Surrogate-model predictions

compound; theory; remark; work of separation [J/m²]
CuInSe2(101) (I-42d) covered by MoO3(100) (Pnma); estimated r2SCAN+rVV10; -; 0.27
V(110) (Im-3m) covered by Al(110) (Fm-3m); estimated r2SCAN+rVV10; -; 3.66
I4/mmm Mn2Au(001) on P4/nmm PrSF(001); estimated r2SCAN+rVV10; this method failed a lab check: work of separation; 1.43
Sr2NBr(0001) (R-3m) covered by TaB(010) (Cmcm); estimated r2SCAN+rVV10; this method failed a lab check: work of separation; 0.91
ZnIn2Te4(100) (I-4) covered by SmRh(100) (Pm-3m); estimated r2SCAN+rVV10; this method failed a lab check: work of separation; 1.92
AgMg(110) on SiC(110) (zinc blende structure); estimated r2SCAN+rVV10; this method failed its lab check; 2.02
Ag2O3(010) (Fdd2) covered by Nb3Se4(10-10) (P63/m); estimated r2SCAN+rVV10; this method failed a lab check: work of separation; 3.68
CuCl(110) (F-43m) covered by FeSi(110) (P213); estimated r2SCAN+rVV10; -; 1.34
MoO2(010) (P21/c) covered by Pd2Ge(11-21) (P-62m); estimated r2SCAN+rVV10; -; 1.05
VN(100) (Fm-3m) covered by NbC(100) (Fm-3m); estimated r2SCAN+rVV10; -; 1.64
Pd(001) on a Ni2B(112) (CuAl2 type) substrate; estimated r2SCAN+rVV10; this method has passed no lab check, and failed one on pairs that react; 3.88
TbAs(100) (Fm-3m) covered by VRh3(110) (Pm-3m); estimated r2SCAN+rVV10; -; 2.93
SbI3(0001) (R-3) covered by Ta2AlC(0001) (P63/mmc); estimated r2SCAN+rVV10; this method failed a lab check: work of separation; 1.5
LuNbO4(110) (C2/c) covered by LiPd(10-10) (P-6m2); estimated r2SCAN+rVV10; this method failed a lab check: work of separation; 1.42
CaS(100) (Fm-3m) covered by ThNi2(10-11) (P6/mmm); estimated r2SCAN+rVV10; this method failed a lab check: work of separation; 0.9
Sr3GeO(010) (Pnma) covered by CdSe(11-20) (P63mc); estimated r2SCAN+rVV10; -; 1.16
Hf5Te4(110) (I4/m) covered by YSi2(103) (I41/amd); estimated r2SCAN+rVV10; -; 1.08
Ca3VN3(100) (Cmcm) covered by Cu3Al(001) (Pmmn); estimated r2SCAN+rVV10; this method failed a lab check: work of separation; 1.16
P63/mmc Re(0001) on P63mc ZnS(0001)B; estimated r2SCAN+rVV10; this method failed a lab check: work of separation; 2.47
Li3P(0001) (P63/mmc) covered by NdCd(111) (Pm-3m); estimated r2SCAN+rVV10; this method failed a lab check: work of separation; 1.14
Sr3GaN3(0001) (P63/m) covered by AlP(111)B (F-43m); estimated r2SCAN+rVV10; -; 1.41
MoB2(01-12) (R-3m) covered by TiSi2(021) (Cmcm); estimated r2SCAN+rVV10; -; 2.89
Cu3PSe4(010) (Pmn21) covered by YMg(100) (Pm-3m); estimated r2SCAN+rVV10; this method failed a lab check: work of separation; 4.04
Ba2ZrO4(001) (I4/mmm) covered by TaB(001) (Cmcm); estimated r2SCAN+rVV10; this method failed a lab check: work of separation; 1.8
YbPd(110) (Pm-3m) covered by TiN(100) (Fm-3m); estimated r2SCAN+rVV10; -; 1.5
NaRhO2(0001) (R-3m) covered by MoO2(10-1) (P21/c); estimated r2SCAN+rVV10; this method failed a lab check: work of separation; 1.26
K(110) on an AlF3(01−12) (rhombohedral trifluoride type) substrate; estimated r2SCAN+rVV10; this method failed a lab check: a work of adhesion's change between two substrates; 0.6
Pm-3m NbO(100) on Cmcm Pd3S(001); estimated r2SCAN+rVV10; -; 3.23
Cu3Al(001) (Pmmn) covered by NdS(100) (Fm-3m); estimated r2SCAN+rVV10; -; 1.69
Sm(0001) (P63/mmc) covered by ScPt(110) (Pm-3m); estimated r2SCAN+rVV10; -; 2.53
YN(100) (Fm-3m) covered by Mo3Te4(01-12) (R-3); estimated r2SCAN+rVV10; this method failed a lab check: work of separation; 0.58
Fd-3m TiW(100) [bcc (100)] on R-3m Ti8C5(0001); estimated r2SCAN+rVV10; -; 4.79